Surrogate-model predictions

With ML-estimated HSE06, we obtain for a Ta_Al substitution beside Ga at a La site in rhombohedral LaAlO3 a complex binding energy, Ga_La(-2) + Ta_Al(+2) → Ga_La–Ta_Al(0) of 1.23 eV. With ML-estimated HSE06, we obtain for a single Ba atom replacing Zr as a nearest neighbour of Sc on the Zr sublattice in monoclinic ZrO2 [P21/c] an energy lowering upon pairing, Ba_Zr(0) + Sc_Zr(-1) → Ba_Zr–Sc_Zr(-1) of 0.71 eV. With surrogate r2SCAN, we obtain for interstitial As diffusion in In2O3 [Ia-3] (bixbyite, charge -1) a diffusion barrier of 1.38 eV. With surrogate HSE06, we obtain for a complex of an interstitial Cr atom and a single As atom replacing Ga at nearest-neighbour separation in β-Ga2O3 a binding energy (attraction positive) for As_Ga(+2) + Cr_i(+3) → As_Ga–Cr_i(+5) of -1.76 eV. With ML-HSE06, we obtain for Mg on B's site next to Mg on B's site in cubic BAs a binding energy for E_F pinned at mid-gap of -0.53 eV. Calculations on the 1NN complex of a single Sc atom replacing Ti with an interstitial Cl atom in rutile (TiO2) with ML-estimated HSE06 yield a pair binding energy (Sc_Ti(-1) + Cl_i(-1) → Sc_Ti–Cl_i(-2)) of 0.18 eV. With ML-estimated HSE06, we obtain for a Co interstitial beside Ge substituting for Al in theta-Al2O3 an energy gain upon Ge_Al(-1) + Co_i(0) → Ge_Al–Co_i(-1) of 0.81 eV. With ML-predicted r2SCAN, we obtain for the Be interstitial, q = 0 in 4H-SiC a migration barrier of 1.7 eV. With ML-estimated HSE06, we obtain for Fe on Zr's site next to Ga on O's site in HfZrO4 [Pc] (an ordered alloy) a binding energy (positive if they attract) (Fe_Zr(-1) + Ga_O(+4) → Fe_Zr–Ga_O(+3)) of 2.9 eV. With ML-estimated HSE06, we obtain for Cl on S's site next to interstitial F in zinc-blende ZnS a charge-neutral pair binding energy of 3.58 eV. Calculations on a complex of substitutional Li on the In sublattice and Sn at a Ga site in In0.5Ga0.5As, with In and Ga in alternate (001) planes (the real alloy is mostly random) with surrogate HSE06 (remark: shallow levels aren't counted) yield a thermodynamic 0/-1 level above the valence band of 0 eV. With ML-estimated HSE06, we obtain for a single Cl interstitial and one F atom in an interstitial position on neighbouring sites in bulk 2H-MoS2 (remark: shallow levels aren't counted) a transition level above valence band (0/-1) of 1.26 eV. Calculations on a single Cr interstitial with one Cr atom in an interstitial position as its nearest neighbour in monoclinic HfO2 with ML-estimated HSE06 yield a reaction energy gain for Cr_i(-1) + Cr_i(-1) → Cr_i–Cr_i(-2) of 0.51 eV. Calculations on Lu in place of one B atom paired with an extra, interstitial Ni atom in bulk hexagonal BN with ML-estimated HSE06 (remark: shallow levels aren't counted) yield a 0/-1 charge-state transition energy above the VBM of 4.77 eV. Calculations on As hopping via vacancies in LiTaO3 [R3c] (rhombohedral, on O's site, paired with a vacancy of O, charge -1) with ML-estimated r2SCAN yield a long-range migration barrier of 3.63 eV. With ML-HSE06, we obtain for C_i in the +2 charge state in La2O3 (hexagonal) a migration barrier of 1.49 eV. Calculations on the Mg_Ga-Co_i complex in wurtzite GaN with estimated HSE06 yield a pair binding energy (Mg_Ga(-1) + Co_i(+1) → Mg_Ga–Co_i(0)) of 0.77 eV. With ML-HSE06, we obtain for a complex of Ga on the P sublattice and substitutional N on the P site at nearest-neighbour separation in ZB InP a binding energy (positive if they attract) (between neutral defects) of 0.38 eV. Calculations on interstitial palladium diffusion in HfSiO4 [I41/amd] (zircon-type, charge +1) with ML-predicted HSE06 yield an activation energy for migration of 0.38 eV. Calculations on a nearest-neighbor pair of the Zn vacancy and P in place of one Zn atom in wurtzite ZnO with ML-predicted HSE06 (remark: shallow levels aren't counted) yield a position of the +2/+1 level above the VBM of 0.2 eV. Calculations on the C_O-Sc_Ge pair in alpha-quartz GeO2 [P3121] with ML-predicted HSE06 yield a binding energy (positive if they attract) (C_O(-1) + Sc_Ge(-1) → C_O–Sc_Ge(-2)) of -0.98 eV. With ML-predicted HSE06, we obtain for La on Ga's site next to interstitial F in zinc-blende GaP a fixed-charge binding energy for La_Ga(0) + F_i(-1) → La_Ga–F_i(-1) of 0.52 eV. With ML-predicted HSE06, we obtain for Ba on Si's site next to a vacancy of N in β-Si3N4 an energy released by the reaction Ba_Si(0) + v_N(+1) → Ba_Si–v_N(+1) of 4.23 eV. With ML-HSE06, we obtain for B substituting for Ca paired with the F monovacancy at nearest-neighbour distance in fluorite CaF2 (remark: shallow levels aren't counted) a transition level for +3/+2 relative to the VBM of 0.54 eV.